Within ML-r2SCAN+rVV10, Os(0001) in contact with TiSi-terminated Ti5Si3(10−11) (remark: this method failed a lab check) is found to have a separation work of 4.60 J m-2.

Mn3NiAl4 [No. 47] was studied in ML-DFT-r2SCAN, where its Drude plasma frequency equals 3.32 eV.